Approximate values from a learned model.

Compound & Theory & Remark & Electron barrier [eV] \\
\hline
film of a-YPrO$_3$ on Si & ML-r²SCAN with hybrid band edges & a learned potential made the glass; this method failed a lab check; 4f levels left out & 1.67 \\
film of a-Al$_{0.9}$Zn$_{0.1}$O$_{1.05}$N$_{0.26}$ on GaN & ML-r²SCAN with hybrid band edges & a learned potential made the glass; this method failed a lab check & 1.86 \\
amorphous Ta2Hf2O9 on 4H-SiC & ML-r²SCAN with hybrid band edges & a learned potential made the glass; this method failed a lab check & 0.52 \\
film of a-Y$_{0.9}$Si$_{0.1}$O$_{1.33}$N$_{0.15}$ on AlGaAs$_2$ & ML-r²SCAN with hybrid band edges & a learned potential made the glass; this method failed a lab check & 1.23 \\
film of a-Dy$_{0.8}$Al$_{0.2}$O$_{1.5}$ on 4H-SiC & ML-r²SCAN with hybrid band edges & a learned potential made the glass; this method failed a lab check; 4f levels left out & 0.20 \\
film of a-Y$_{0.8}$Sr$_{0.2}$O$_{1.4}$ on GaN & ML-r²SCAN with hybrid band edges & a learned potential made the glass; this method failed a lab check & 1.44 \\
film of a-Hf$_{0.6}$Y$_{0.4}$O$_{1.8}$ on GaAs & ML-r²SCAN with hybrid band edges & a learned potential made the glass; this method failed a lab check & 2.05 \\
amorphous Al0.6Be0.4O1.3 on 4H-SiC & ML-r²SCAN with hybrid band edges & a learned potential made the glass; this method failed a lab check & 1.31 \\
film of a-Ca$_{0.9}$Lu$_{0.1}$O$_{1.05}$ on Si & ML-r²SCAN with hybrid band edges & a learned potential made the glass; this method failed a lab check & 1.11 \\
amorphous In0.8Ti0.2O1.6 on monolayer MoTe2 & ML-r²SCAN with hybrid band edges & a learned potential made the glass; this method failed a lab check & -0.69 \\
film of a-Si$_{0.6}$V$_{0.4}$O$_{2.2}$ on GaN & ML-r²SCAN with hybrid band edges & a learned potential made the glass; this method failed a lab check & 1.54 \\
film of a-Sr$_{0.7}$Hf$_{0.3}$O$_{1.3}$ on 1L-WS$_2$ & ML-r²SCAN with hybrid band edges & a learned potential made the glass; this method failed a lab check & 3.19 \\
film of a-Al$_{0.9}$Pr$_{0.1}$O$_{1.5}$ on GaN & ML-r²SCAN with hybrid band edges & a learned potential made the glass; this method failed a lab check; 4f levels left out & 2.49 \\
film of a-Si$_{0.8}$Sr$_{0.2}$O$_{1.8}$ on 4H-SiC & ML-r²SCAN with hybrid band edges & a learned potential made the glass; this method failed a lab check & 2.42 \\
film of a-Hf$_{0.7}$Lu$_{0.3}$O$_{1.85}$ on 4H-SiC & ML-r²SCAN with hybrid band edges & a learned potential made the glass; this method failed a lab check & 0.72 \\
amorphous Ti1O1.22N0.52 on In2AsP & ML-r²SCAN with hybrid band edges & a learned potential made the glass; this method failed a lab check & 1.17 \\
film of a-SiTiO$_4$ on Si & ML-r²SCAN with hybrid band edges & a learned potential made the glass; this method failed a lab check & 0.88 \\
film of a-TaYO$_4$ on 1L-MoS$_2$ & ML-r²SCAN with hybrid band edges & a learned potential made the glass; this method failed a lab check & 2.24 \\
film of a-Si$_{0.8}$Nb$_{0.2}$O$_{2.1}$ on InAs & ML-r²SCAN with hybrid band edges & a learned potential made the glass; this method failed a lab check & 3.55 \\
amorphous Si0.7Ge0.3O2 on Si & ML-r²SCAN with hybrid band edges & a learned potential made the glass; this method failed a lab check & 2.26 \\
film of a-Ta$_{0.8}$Ti$_{0.2}$O$_{2.4}$ on GaN & ML-r²SCAN with hybrid band edges & a learned potential made the glass; this method failed a lab check & 1.10 \\
film of a-Hf$_{0.8}$Al$_{0.2}$O$_{1.9}$ on GaAs & ML-r²SCAN with hybrid band edges & a learned potential made the glass; this method failed a lab check & 2.18 \\
amorphous Zr0.9La0.1O1.19N0.51 on 4H-SiC & ML-r²SCAN with hybrid band edges & a learned potential made the glass; this method failed a lab check & -0.31 \\
film of a-Nd$_{0.7}$Al$_{0.3}$S$_{0.91}$N$_{0.39}$ on Ge$_7$Sn & ML-r²SCAN with hybrid band edges & a learned potential made the glass; this method failed a lab check; 4f levels left out & 2.01 \\
film of a-Ta$_{0.8}$La$_{0.2}$O$_{2.3}$ on 1L-WS$_2$ & ML-r²SCAN with hybrid band edges & a learned potential made the glass; this method failed a lab check & 1.13 \\
film of a-TaO$_{1.52}$P$_{0.65}$ on 1L-WS$_2$ & ML-r²SCAN with hybrid band edges & a learned potential made the glass; this method failed a lab check & 0.57 \\
film of a-Al$_{0.9}$B$_{0.1}$N on 4H-SiC & ML-r²SCAN with hybrid band edges & a learned potential made the glass; this method failed a lab check & 0.43 \\
film of a-Al$_{0.6}$Ta$_{0.4}$O$_{1.63}$N$_{0.18}$ on GaN & ML-r²SCAN with hybrid band edges & a learned potential made the glass; this method failed a lab check & 1.73 \\
amorphous PTaO5 on 4H-SiC & ML-r²SCAN with hybrid band edges & a learned potential made the glass; this method failed a lab check & 1.53 \\
film of a-Ti$_{0.7}$Tb$_{0.3}$O$_{1.85}$ on GaN & ML-r²SCAN with hybrid band edges & a learned potential made the glass; this method failed a lab check; 4f levels left out & 0.84 \\
film of a-Lu$_2$Si$_2$O$_7$ on GaAs & ML-r²SCAN with hybrid band edges & a learned potential made the glass; this method failed a lab check & 2.77 \\
film of a-V$_{0.6}$Sc$_{0.4}$O$_{2.1}$ on GaN & ML-r²SCAN with hybrid band edges & a learned potential made the glass; this method failed a lab check & 0.87 \\